Estimates from a network trained on simulations for possibly hypothetical materials (not simulated directly).

We ran ML-DFT-r2SCAN on rhombohedral lanthanum oxyfluoride (space group #166) and found that its static dielectric constant ε0 is 14.0. We ran ML-r2SCAN with HSE06's shift on amorphous Si–Mg–O–N (27.9 at.% Si, 11.9 at.% Mg, 45.1 at.% O and 15 at.% N) (remark: a learned potential made the glass; this method failed a lab check) and found that its estimated E_Tauc is 5.50 eV. We ran ML-r2SCAN+rVV10 on LiVP2Se6 (space group C2) and found that its conduction-band effective mass is 4.5 m₀. We ran ML-r2SCAN+rVV10 on I4/mmm BaO2(110) on Pn-3m Cu2O(110) (remark: this method failed a lab check) and found that its W_sep is 1.28 J/m². When orthorhombic Ag2 Ge4 Ru3 (space group #63) is calculated with ML-DFT-r2SCAN, the shear modulus is 65 GPa. When amorphous Ti–Mg–O–N (24.5 at.% Ti, 17.7 at.% Mg, 39.9 at.% O and 17.9 at.% N) is calculated with ML-r2SCAN+rVV10 (remark: a learned potential made the glass), the volumetric mass density is 3.69 g cm⁻³. We ran ML-DFT-HSE06 on the point defect V_W in orthorhombic Se16 W7 Zr1 (space group #36) (remark: further charges may be stable) and found that its (1+/0) level relative to the valence band maximum is 0.08 eV. We ran ML-r2SCAN with HSE06 band edges on Al on Sn's site in Nb2RuPtSn2 (space group I-42d) (remark: further charges may be stable) and found that its (0/1-) level relative to the valence band maximum is 0.00 eV. We ran an ML model of the study of adsorption in HSE06+D4 (starting from r2SCAN+rVV10's structures) on the (110) surface of tetragonal As1 In2 S1 (space group #123) and found that its HSE06+D4 adsorption energy of oxygen is 1.36 eV. We ran ML-DFT-r2SCAN on tetragonal Al1 Mn1 Ru2 (space group #123) and found that its B0 is 220 GPa. We ran ML-r2SCAN+rVV10 with HSE06 band edges on Pnma CaSnO3(001) on 4H SiC(11-20) and found that its valence band offset (CaSnO3 relative to SiC) is -2.70 eV. We ran ML-DFT-r2SCAN on the amorphous Al2O3–Ba3Ni interface (remark: a learned potential made the glass; this method failed a lab check) and found that its effective gate work function φm,eff is 3.23 eV. When Hf6Zn6Fe7Si2Sn (space group P2/m) is calculated with ML-DFT-r2SCAN, the formation energy is -0.26 eV per atom. We ran ML-HSE06 + spin-orbit coupling on the interface of GaSb0.875As0.125 with Al0.4375In0.5625As, pseudomorphic on GaSb(110) (remark: this method failed a lab check) and found that its conduction band offset (In0.5625Al0.4375As relative to GaAs0.125Sb0.875) is -0.37 eV. When H2HfWN4 (space group Pc) is calculated with ML-DFT-r2SCAN, the static dielectric constant ε0 is 15.4. When the point defect Pt_Cu in orthorhombic Cu2 Hg1 Se4 Si1 (space group #31) is calculated with ML-DFT-HSE06 (remark: further charges may be stable), the (1+/0) level relative to the valence band maximum is 0.60 eV. We ran ML-r2SCAN+rVV10 on a film of C2/c Nb2O5(100) on P4/mmm CuAu(101) (remark: this method failed a lab check) and found that its W_sep is 0.88 J/m². When TaVIr2Si2 (space group Pm) is calculated with ML-DFT-r2SCAN, the B0 is 228 GPa. We ran ML-DFT-HSE06 on LaGaTeO6 (space group P312) and found that its estimated band gap is 5.26 eV. We ran ML-DFT-r2SCAN on the (001) surface of Dy2Zr9Co2Si17P3 (space group P-1) and found that its surface energy per unit area is 1.38 J/m². We ran ML-DFT-r2SCAN on Ag2HfO3 (space group P31m) (at 300 K) and found that its phonon thermal conductivity of the isotopically pure crystal is 2.66 W/mK. When monoclinic Cd1 Mg1 P2 Sr1 (space group #8) is calculated with ML-DFT-r2SCAN, the B0 is 56 GPa. We ran ML-DFT-r2SCAN on the (30-32) surface of trigonal Ca1 F6 Ga1 Li1 (space group #150) and found that its surface energy per unit area is 0.69 J/m². We ran ML-r2SCAN with HSE06 band edges on S on B's site in NdBCS (space group Cmce) (remark: further charges may be stable; 4f levels left out) and found that its (0/1-) level relative to the valence band maximum is 0.83 eV. When monoclinic La1 O6 Sr2 Ta1 (space group #7) is calculated with ML-DFT-r2SCAN, the conduction-band effective mass is 1.52 m₀. When FrK2Ag3Sb2 (space group R-3m) is calculated with ML-r2SCAN+rVV10, the directionally averaged lattice thermal conductivity κl at room temperature for a monoisotopic composition (Peierls–Boltzmann equation, r2SCAN) is 0.73 W/mK. We ran ML-r2SCAN with HSE06 band edges on H-terminated diamond(110) with an Ir2Si overlayer (remark: this method failed a lab check) and found that its Schottky barrier to the conduction band is 4.91 eV. When monolayer WS2 on Rh(111) is calculated with ML-r2SCAN+rVV10 with HSE06 band edges (remark: this method failed a lab check), the Schottky barrier to the conduction band is 0.94 eV. We ran ML-r2SCAN with HSE06's shift on amorphous Ti19.3B8.9Zn4.3P3.2O64.3 (remark: a learned potential made the glass; this method failed a lab check) and found that its estimated E_Tauc is 4.19 eV. When orthorhombic Ca3 Hg3 Pt2 (space group #63) is calculated with ML-DFT-r2SCAN, the formation energy is -0.70 eV per atom. When trigonal Cr3 Dy1 Mg2 (space group #164) is calculated with ML-DFT-PBEsol, the B0 is 69 GPa. When monoclinic Bi1 La1 Li1 Lu1 O6 (space group #4) is calculated with ML-DFT-r2SCAN (remark: without LO-TO splitting), the highest phonon wavenumber at q = 0 (without LO–TO splitting) is 641 cm⁻¹.